Machine-learning estimates, not calculations

ML-r²SCAN+rVV10 gives P63/mmc Ru(10-10) on Fm-3m Co2FeAl(100) a work of separation of 4.96 J m⁻². ML-r²SCAN+rVV10 predicts that HgF2 (111) (Fm-3m) deposited on Al4C3 (0001) (R-3m) has a work of separation of 1.93 J m⁻².